ML estimates

ML-r2SCAN with HSE06 band edges gives Ni₅Ga₃ in contact with Si(111) (remark: this method failed a lab check) a Schottky barrier to the conduction band of 0.55 eV.
ML-r2SCAN with HSE06 band edges gives LaIr₂ in contact with Si(100), with Bi segregated at the interface (remark: this method failed a lab check) a Schottky barrier to the conduction band of 0.46 eV.